A fitted model's guesses for real and hypothetical materials (not first-principles results):

tetragonal Cu2RbSb2 (I4/mmm, no. 139)
functional: ML-r2SCAN meta-GGA
atomisation energy per atom including spin-orbit effects: 2.91 eV atom⁻¹

tetragonal InAu3Zr4 (P4/mmm, no. 123)
functional: ML-r2SCAN meta-GGA
atomisation energy per atom including spin-orbit effects: 4.96 eV atom⁻¹

tetragonal Ir2CuGe (I41/amd, no. 141)
functional: ML-r2SCAN meta-GGA
atomisation energy per atom including spin-orbit effects: 5.19 eV atom⁻¹

orthorhombic Au3NiCe4 (Pmm2, no. 25)
functional: ML-r2SCAN meta-GGA
atomisation energy per atom including spin-orbit effects: 4.50 eV atom⁻¹